Estimates for ideal, clean interfaces

{"compound": "Pmmn CuTe(001) on Ccce AuSn4(001)", "method": "surrogate r2SCAN+rVV10", "work of separation [J/m²]": 0.43}
{"compound": "I-42d CuGaSe2(101) on I-42d AgGaS2(101)", "method": "surrogate r2SCAN+rVV10", "work of separation [J/m²]": 1.41}
{"compound": "Tl (0001)/SnO2 (101)", "method": "surrogate r2SCAN+rVV10", "remark": "this method failed a lab check: a work of adhesion's change between two substrates", "work of separation [J/m²]": 1.13}
{"compound": "Li (110) (Im-3m)/KPrO2 (0001) (R-3m) junction", "method": "surrogate r2SCAN+rVV10", "remark": "this method failed a lab check: work of separation", "work of separation [J/m²]": 0.29}